Surrogate-model predictions for real and hypothetical materials (not first-principles results).

Compound & Space group & System & Theory & Result \\
\hline
Zn$_{3}$SnTe$_{2}$ & P6$_{3}$/mmc & (0001) slab & ML-r2SCAN & DFT-r2SCAN adsorption energy of atomic oxygen 0.62 eV \\
V$_{6}$PdSb & Pm$\bar{3}$ & (211) slab & ML-RPBE & RPBE adsorption energy of H -0.89 eV \\
LaRuPN & P4/nmm & (106) surface & an ML model of the study of adsorption in HSE06+D4 (starting from r2SCAN's structures) & ΔE_O* (HSE06+D4) -0.99 eV \\
BaRhP & P2$_{1}$3 & (110) slab & ML-RPBE & RPBE adsorption energy of H -0.38 eV \\
As$_{2}$In$_{3}$ & P$\bar{3}$m1 & (01$\bar{1}$1) slab & an ML model of the study of adsorption in HSE06 (starting from r2SCAN's structures) & DFT-HSE06 adsorption energy of atomic sulfur -0.15 eV \\
SrMgSi & P4/nmm & (001) slab & ML-BEEF-vdW, on RPBE's structures & ΔE$_{ads}$ of N* (DFT, BEEF-vdW) 0.27 eV \\
UHfTa$_{2}$C$_{4}$ & R3m & (01$\bar{1}$8) slab & an ML model of the study of adsorption in HSE06+D4 (starting from r2SCAN's structures) & H$_{2}$O adsorption energy (HSE06+D4) -0.75 eV \\
BaPd5Sn3 & Cmcm & (010) surface & an ML model of the study of adsorption in HSE06 (starting from r2SCAN's structures) & DFT-HSE06 adsorption energy of atomic hydrogen -0.31 eV \\
HgTi$_{4}$N$_{3}$ & P6$_{3}$/mmc & (10$\bar{1}$0) slab & an ML model of the study of adsorption in HSE06+D4 (starting from r2SCAN+rVV10's structures) & ΔE_H* (HSE06+D4) -1.07 eV \\
MgGa$_{4}$O$_{7}$ & C2/c & (110) slab & ML-RPBE & RPBE adsorption energy of O 2.87 eV \\
Ti$_{3}$Cr$_{3}$Ga$_{10}$C$_{9}$ & Fd$\bar{3}$m & (210) slab & ML-RPBE & ΔE$_{ads}$(CO) at the RPBE level -1.20 eV \\
Ta$_{5}$Ge & P2$_{1}$/m & (11$\bar{2}$) slab & ML-RPBE & RPBE adsorption energy of C 0.52 eV \\
YFeCo3B & P6/mmm & (21-31) surface & ML-RPBE & RPBE adsorption energy of Cl -1.97 eV \\
K$_{3}$NaGa$_{4}$O$_{8}$ & Pca2$_{1}$ & (010) slab & ML-RPBE & ΔE$_{ads}$(CH$_{3}$) at the RPBE level 0.89 eV \\
Cu3AgP8 & P1 & (10-1) surface & an ML model of the study of adsorption in HSE06+D4 (starting from r2SCAN+rVV10's structures) & ΔE_O* (HSE06+D4) -0.09 eV \\
CoPt$_{3}$Bi$_{8}$ & P2/m & (001) slab & an ML model of the study of adsorption in HSE06 (starting from r2SCAN's structures) & DFT-HSE06 adsorption energy of atomic sulfur 0.00 eV \\